Estimates from a network trained on simulations for materials that may not exist (not calculations).

crystal & functional & remark & result \\
\hline
AgGaTe$_2$(103)/SrS$_2$(001) heterojunction & ML-r2SCAN+rVV10 with HSE06 band edges & - & ΔE$_c$ (AgGaTe$_2$ relative to SrS$_2$) -0.87 eV \\
P-3m1 Ge2As2Te5(0001) on I-42d ZnGeP2(110) & ML-r2SCAN+rVV10 with HSE06 band edges & - & ΔE$_c$ (Ge$_2$As$_2$Te$_5$ relative to ZnGeP$_2$) -1.09 eV \\
Pnma LaAsTe(100) on Pmn21 Cu3AsS4(110) & ML-r2SCAN+rVV10 with HSE06 band edges & - & ΔE$_c$ (LaAsTe relative to Cu$_3$AsS$_4$) 0.22 eV \\
Fm-3m ScN(100) on P3221 SiO2(10-10) & ML-r2SCAN+rVV10 with HSE06 band edges & - & ΔE$_c$ (ScN relative to SiO$_2$) -3.83 eV \\
CuInSe$_2$(101)/ZnS(100) [Fm$\bar{3}$m] heterojunction & ML-r2SCAN+rVV10 with HSE06 band edges & - & ΔE$_c$ (CuInSe$_2$ relative to ZnS) -0.39 eV \\
BaMg$_2$Sb$_2$(0001)/Si(111) heterojunction & ML-r2SCAN+rVV10 with HSE06 band edges & - & ΔE$_c$ (BaMg$_2$Sb$_2$ relative to Si) -0.10 eV \\
R-3 ZnPdF6(01-12) on P41212 TeO2(101) & ML-r2SCAN+rVV10 with HSE06 band edges & - & ΔE$_c$ (ZnPdF$_6$ relative to TeO$_2$) -2.79 eV \\
Bi$_2$O$_2$Se(112)/BP(110) heterojunction & ML-r2SCAN+rVV10 with HSE06 band edges & - & ΔE$_c$ (Bi$_2$O$_2$Se relative to BP) -1.57 eV \\
BaI$_2$(001)/NaNO$_3$(0001) heterojunction & ML-r2SCAN+rVV10 with HSE06 band edges & - & ΔE$_c$ (BaI$_2$ relative to NaNO$_3$) 1.23 eV \\
CuRhO$_2$(10$\bar{1}$4)/t-ZrO$_2$(100) heterojunction & ML-r2SCAN+rVV10 with HSE06 band edges & - & ΔE$_c$ (CuRhO$_2$ relative to ZrO$_2$) -1.34 eV \\
CaZn$_2$P$_2$(10$\bar{1}$1)/BaH$_2$(100) heterojunction & ML-r2SCAN+rVV10 with HSE06 band edges & - & ΔE$_c$ (CaZn$_2$P$_2$ relative to BaH$_2$) -0.43 eV \\
Ca$_4$Sb$_2$O(001)/trigonal SiO$_2$(10$\bar{1}$0) heterojunction, coincidence cell 2 & ML-r2SCAN+rVV10 with HSE06 band edges & - & ΔE$_c$ (Ca$_4$Sb$_2$O relative to SiO$_2$) -1.72 eV \\
NaLuS$_2$(0001)/InSe(0001) [P6$_3$/mmc] heterojunction, coincidence cell 2 & ML-r2SCAN+rVV10 with HSE06 band edges & - & ΔE$_c$ (NaLuS$_2$ relative to InSe) 3.34 eV \\
Te(10$\bar{1}$0)/LiRhO$_2$(0001) heterojunction & ML-r2SCAN+rVV10 with HSE06 band edges & - & ΔE$_c$ (Te relative to LiRhO$_2$) -2.18 eV \\
ThOS(001)/ZnGeAs$_2$(100) heterojunction & ML-r2SCAN+rVV10 with HSE06 band edges & - & ΔE$_c$ (ThOS relative to ZnGeAs$_2$) -1.02 eV \\
RbTmS$_2$(0001)/hexagonal MoTe$_2$(0001) heterojunction & ML-r2SCAN+rVV10 with HSE06 band edges & 4f levels left out & ΔE$_c$ (RbTmS$_2$ relative to MoTe$_2$) 2.72 eV \\
P63/mmc LiO(0001) on F-43m YNiSb(110) & ML-r2SCAN+rVV10 with HSE06 band edges & - & ΔE$_c$ (LiO relative to YNiSb) 2.02 eV \\
SrSi$_6$N$_8$(100)/RbPrSe$_2$(10$\bar{1}$1) heterojunction & ML-r2SCAN+rVV10 with HSE06 band edges & 4f levels left out & ΔE$_c$ (SrSi$_6$N$_8$ relative to RbPrSe$_2$) 1.16 eV \\
Ca$_2$Si(100)/Cu$_2$MgSiS$_4$(010) heterojunction & ML-r2SCAN+rVV10 with HSE06 band edges & - & ΔE$_c$ (Ca$_2$Si relative to Cu$_2$MgSiS$_4$) -0.19 eV \\
NaYS$_2$(10$\bar{1}$4)/BeTe(110) heterojunction & ML-r2SCAN+rVV10 with HSE06 band edges & - & ΔE$_c$ (NaYS$_2$ relative to BeTe) -0.82 eV \\
In$_2$Si$_2$O$_7$(010)/monoclinic BiVO$_4$(11$\bar{1}$) heterojunction & ML-r2SCAN+rVV10 with HSE06 band edges & - & ΔE$_c$ (In$_2$Si$_2$O$_7$ relative to BiVO$_4$) 0.54 eV \\
In$_4$Sn$_3$O$_{12}$(001)/CuGaSe$_2$(110) heterojunction & ML-r2SCAN+rVV10 with HSE06 band edges & - & ΔE$_c$ (In$_4$Sn$_3$O$_{12}$ relative to CuGaSe$_2$) -1.20 eV \\
Al$_5$C$_3$N(0001)/cubic ZrO$_2$(111) heterojunction & ML-r2SCAN+rVV10 with HSE06 band edges & - & ΔE$_c$ (Al$_5$C$_3$N relative to ZrO$_2$) 0.20 eV \\
RbAlF$_4$(100)/4H SiC(10$\bar{1}$0) heterojunction & ML-r2SCAN+rVV10 with HSE06 band edges & - & ΔE$_c$ (RbAlF$_4$ relative to SiC) 1.28 eV \\